Properties predicted by machine learning for possibly hypothetical materials.

ML-r2SCAN+rVV10 predicts that Mg2In12Si7Se22 (Amm2) has a conduction-band effective mass of 0.50 m0.